Approximate values from a learned model for possibly hypothetical materials

crystal  method  remark  static relative permittivity
a-Nb<sub>0.43</sub>Zr<sub>0.41</sub>Ga<sub>0.16</sub>O<sub>2.13</sub>  ML-r²SCAN  a learned potential made the glass  21